Machine-learning estimates, not calculations

ML-predicted HSE06 gives Si occupying one Hf site with the Sr-on-Si substitution as its nearest neighbour in HfSiO4 [I41/amd] an association energy for Si_Hf(+1) + Sr_Si(+2) → Si_Hf–Sr_Si(+3) of 1.56 eV.
ML-HSE06 gives Si occupying one Mo site and Si at a site normally held by Mo side by side in 2H-MoS2 [P63/mmc] a binding energy (Fermi level at the valence band's top) of 0.36 eV.
estimated HSE06 gives substitutional Ti on the Al sublattice beside a Nb_Al substitution in alpha-Al2O3 [R-3c] a E_B (neutral) of 0.59 eV.
ML-predicted HSE06 predicts that an interstitial Mn atom adjacent to the Mn interstitial in cubic BN has a binding energy with pair and constituents neutral of 1.77 eV.
ML-estimated HSE06 predicts that In on O's site next to interstitial F in bixbyite In2O3 has a binding energy at E_F = mid-gap of 2.11 eV.
estimated HSE06 predicts that F on O's site next to La on Hf's site in polar orthorhombic HfO2 (remark: shallow levels aren't counted) has a transition level above valence band (0/-2) of 5.49 eV.
ML-HSE06 predicts that the F_i-K_i complex in alpha-quartz SiO2 [P3221] has a binding energy for F_i(-1) + K_i(-1) → F_i–K_i(-2) of -0.13 eV.
estimated HSE06 predicts that Mg on Al's site next to Sn on Al's site in wurtzite AlN has a binding energy (positive if they attract) (Fermi level at the valence band's top) of 0.11 eV.